Surrogate-model predictions

rhombohedral LaAlO$_{3}$, W$_{La}$-N$_{O}$ by ML-hybrid DFT (HSE06) (remark: shallow levels aren't counted) => (2-/3-) charge transition level above the VBM 5.19 eV
m-ZrO$_{2}$, Li$_{i}$-F$_{i}$ by surrogate hybrid DFT (HSE06) => binding energy E$_{b}$ (isolated defects minus complex) for Fermi level in the middle of the gap 0.65 eV
molybdenite (MoS$_{2}$) (space group P6$_{3}$/mmc), H$_{i}$-Si$_{S}$ by ML-hybrid DFT (HSE06) (remark: shallow levels aren't counted) => acceptor ionization energy (0/-) 0.49 eV
4H-SiC (space group P63mc), Mo on C's site next to interstitial Co by ML-predicted hybrid DFT (HSE06) => binding energy E$_{b}$ (isolated defects minus complex) for Fermi level at the valence band maximum -1.22 eV
hafnon (HfSiO$_{4}$), Ni$_{i}$-Nb$_{Hf}$ by ML-hybrid DFT (HSE06) (remark: shallow levels aren't counted) => (3+/2+) charge transition level above the VBM 1.98 eV
hexagonal La$_{2}$O$_{3}$ (space group P-3m1), Mn$_{i}$-H$_{i}$ by ML-hybrid DFT (HSE06) (remark: shallow levels aren't counted) => (2+/0) charge transition level above the VBM 3.12 eV
HfZrO$_{4}$ (space group Pc), Hf$_{i}$-Be$_{Hf}$, ordered alloy phase by ML-estimated hybrid DFT (HSE06) (remark: shallow levels aren't counted) => acceptor ionization energy (0/-) 5.03 eV
cubic CdTe, Y$_{Cd}$-Mg$_{Cd}$ by ML-predicted hybrid DFT (HSE06) => binding energy E$_{b}$ (isolated defects minus complex) for Fermi level in the middle of the gap 0.04 eV
2H-WSe2 (space group P63/mmc), As on W's site next to Cd on W's site by ML-hybrid DFT (HSE06) => binding energy E$_{b}$ (isolated defects minus complex) for (As$_{W}$–Cd$_{W}$)[-] formed from As$_{W}$[-] + Cd$_{W}$[0] 0.56 eV
zincite (ZnO), Ta$_{Zn}$-Cd$_{Zn}$ by surrogate hybrid DFT (HSE06) (remark: shallow levels aren't counted) => (3+/2+) charge transition level above the VBM 1.72 eV
InGaZnO$_{4}$ (space group P2/m), Si$_{In}$-Li$_{Zn}$, ordered alloy phase by surrogate hybrid DFT (HSE06) => binding energy E$_{b}$ (isolated defects minus complex) for (Li$_{Zn}$–Si$_{In}$)[+] formed from Li$_{Zn}$[0] + Si$_{In}$[+] 0.33 eV
zinc-blende GaAs, H$_{i}$-Hf$_{Ga}$ by ML-hybrid DFT (HSE06) (remark: shallow levels aren't counted) => (2+/0) charge transition level below the CBM 0.97 eV
wurtzite GaN (space group P6$_{3}$mc), F$_{i}$-Sn$_{Ga}$ by surrogate hybrid DFT (HSE06) (remark: shallow levels aren't counted) => (2+/0) charge transition level above the VBM 0.12 eV
beta-Ga$_{2}$O$_{3}$, P$_{O}$-N$_{O}$ by estimated hybrid DFT (HSE06) (remark: shallow levels aren't counted) => (0/2-) charge transition level above the VBM 3.62 eV
cubic Y2O3 (space group Ia-3), Ga on Y's site next to Li on Y's site by ML-hybrid DFT (HSE06) => binding energy E$_{b}$ (isolated defects minus complex) for (Ga$_{Y}$–Li$_{Y}$)[-] formed from Ga$_{Y}$[0] + Li$_{Y}$[-] 0.59 eV
cubic BAs (space group F-43m), P on As's site next to Ti on B's site by ML-hybrid DFT (HSE06) (remark: shallow levels aren't counted) => (+/0) charge transition level above the VBM 0.94 eV
rutile SnO2 (space group P42/mnm), Ca on Sn's site next to Zn on Sn's site by ML-hybrid DFT (HSE06) => binding energy E$_{b}$ (isolated defects minus complex) for (Ca$_{Sn}$–Zn$_{Sn}$)[0] formed from Ca$_{Sn}$[0] + Zn$_{Sn}$[0] 1.55 eV
ferroelectric orthorhombic HfO$_{2}$, Sn$_{Hf}$-Al$_{Hf}$ by ML-hybrid DFT (HSE06) => binding energy E$_{b}$ (isolated defects minus complex) for (Al$_{Hf}$–Sn$_{Hf}$)[2+] formed from Al$_{Hf}$[+] + Sn$_{Hf}$[+] 0.33 eV
zinc-blende SiGe (space group F-43m), As$_{Si}$-Ag$_{Ge}$, ordered alloy phase by estimated hybrid DFT (HSE06) (remark: shallow levels aren't counted) => acceptor ionization energy (0/-) 0.59 eV
Si2N2O (space group Cmc21), Cl on N's site next to Hf on Si's site by ML-estimated hybrid DFT (HSE06) => binding energy E$_{b}$ (isolated defects minus complex) for (Cl$_{N}$–Hf$_{Si}$)[0] formed from Cl$_{N}$[0] + Hf$_{Si}$[0] 0.92 eV
rutile GeO$_{2}$ (space group P4$_{2}$/mnm), Y$_{Ge}$-S$_{O}$ by ML-hybrid DFT (HSE06) (remark: shallow levels aren't counted) => (0/-) charge transition level below the CBM 2.19 eV
h-BN (space group P63/mmc), Be on B's site next to interstitial Cu by ML-hybrid DFT (HSE06) => binding energy E$_{b}$ (isolated defects minus complex) for Fermi level at the valence band maximum 2.26 eV
CoSi$_{2}$ (space group Fm-3m), diffusion of the Pt$_{Si}$-v$_{Si}$ complex, fluorite-type by ML-predicted DFT (r2SCAN) => migration barrier 1.97 eV
diamond-cubic Ge, F$_{Ge}$-Bi$_{Ge}$ by ML-predicted hybrid DFT (HSE06) (remark: shallow levels aren't counted) => donor ionization energy (+/0) 0.49 eV
wurtzite AlN, C$_{i}$-As$_{N}$ by estimated hybrid DFT (HSE06) => binding energy E$_{b}$ (isolated defects minus complex) for neutral defects 0.77 eV
C (space group Fd-3m), Ni$_{i}$-Si$_{C}$ by surrogate hybrid DFT (HSE06) => binding energy E$_{b}$ (isolated defects minus complex) for (Si$_{C}$–Ni$_{i}$)[0] formed from Si$_{C}$[0] + Ni$_{i}$[0] 0.25 eV
zinc-blende GaP, H$_{i}$-Cu$_{Ga}$ by estimated hybrid DFT (HSE06) => binding energy E$_{b}$ (isolated defects minus complex) for (Cu$_{Ga}$–H$_{i}$)[-] formed from Cu$_{Ga}$[2-] + H$_{i}$[+] 1.65 eV
cubic Sc$_{2}$O$_{3}$, Se$_{O}$-La$_{Sc}$ by ML-predicted hybrid DFT (HSE06) => binding energy E$_{b}$ (isolated defects minus complex) for Fermi level in the middle of the gap 0.2 eV
CaF2 (space group Fm-3m), B on Ca's site next to Be on Ca's site by ML-predicted hybrid DFT (HSE06) => binding energy E$_{b}$ (isolated defects minus complex) for neutral defects 0.89 eV
CuAu-I ordered InGaAs2 (space group P-4m2), Ag on In's site next to Sn on Ga's site, an ordered alloy by ML-hybrid DFT (HSE06) => binding energy E$_{b}$ (isolated defects minus complex) for (Ag$_{In}$–Sn$_{Ga}$)[0] formed from Ag$_{In}$[-] + Sn$_{Ga}$[+] 0.3 eV
ZnSe (space group F-43m), diffusion of interstitial molybdenum, zinc-blende, +2 charge state by surrogate hybrid DFT (HSE06) => migration barrier 0.9 eV
Cu2O (space group Pn-3m), Li on Cu's site next to Mg on Cu's site by ML-predicted hybrid DFT (HSE06) => binding energy E$_{b}$ (isolated defects minus complex) for (Li$_{Cu}$–Mg$_{Cu}$)[0] formed from Li$_{Cu}$[0] + Mg$_{Cu}$[0] 0.15 eV